Ho3Pd2Ga9 (Immm) by ML-DFT (r2SCAN) -> DOS at EF 0.220 per eV per atom
LuRh3 (Pm-3m) by ML-DFT (r2SCAN) -> DOS at EF 0.88 per eV per atom
MgPt6Sb (Fm-3m) by ML-DFT (r2SCAN) -> DOS at EF 0.579 per eV per atom
CuNiB4 (Cmcm) by ML-DFT (r2SCAN) -> DOS at EF 0.201 per eV per atom
Ti4Ni2N (Fd-3m) by ML-DFT (r2SCAN) -> DOS at EF 0.73 per eV per atom
Ba2PdAu4Sb3 (P-4m2) by ML-DFT (r2SCAN) -> DOS at EF 0.340 per eV per atom
TaMn5Si3Rh6 (Fd-3m) by ML-DFT (r2SCAN) -> DOS at EF 0.339 per eV per atom
YCu4 (I4/m) by ML-DFT (r2SCAN) -> DOS at EF 0.406 per eV per atom
HfTl2CuPd6 (C2/m) by ML-DFT (r2SCAN) -> DOS at EF 0.366 per eV per atom
Ba3MgInGa7Rh3 (P4/mmm) by ML-DFT (r2SCAN) -> DOS at EF 0.453 per eV per atom
Ba5Sr4Al3Zn3Cu2 (P63/mmc) by ML-DFT (r2SCAN) -> DOS at EF 0.616 per eV per atom
CuZnRhO4 (Imma) by ML-DFT (r2SCAN) -> DOS at EF 0.301 per eV per atom
Sr6NiPt (Amm2) by ML-r2SCAN+rVV10 -> DOS at EF 0.650 per eV per atom
CrAu3Ga2 (P4/mmm) by ML-DFT (r2SCAN) -> DOS at EF 0.305 per eV per atom
CaSc12Ga27Cu6Au8 (R3m) by ML-DFT (r2SCAN) -> DOS at EF 0.301 per eV per atom
Li2YMn4Ge6 (R3m) by ML-DFT (r2SCAN) -> DOS at EF 0.355 per eV per atom